These calculated values have been blurred a little, so none is exact.

Applied to Sc_Hf-Si_Hf in HZO (Pc, an ordered alloy) (remark: the host may rearrange around Sc_Hf–Si_Hf(+1); the host may rearrange around Sc_Hf(+1)), approximate DFT-HSE06 gives the association energy (Fermi level at the host's own trapped hole's level, positive if bound) as about 0.0 eV.
Next is the hexagonal InN(11-20)/cubic ZnGa2O4(100) interface, where approximate r²SCAN+rVV10 puts the W_sep at about 2.7 J/m^2.
For F_O-v_O in alpha-tin monoxide (P4/nmm), the association energy (EF = Ev + Eg/2, positive if bound) expected from approximate DFT-HSE06 is 0.1 eV.
In approximate r²SCAN+rVV10 with HSE06 band edges, the valence-band edge of YBO3 above that of HfSiO4 associated with Cmcm YBO3(100) on I41/amd HfSiO4(101) is about -0.3 eV.
The approximate HSE06+SOC number for the segregation energy with respect to a bulk site of Ga for Si in plane 2 (site 3, with 4 Si as neighbours) at a contact of amorphous Zr0.50Si0.50 on Si, sample 1 is -0.7 eV.
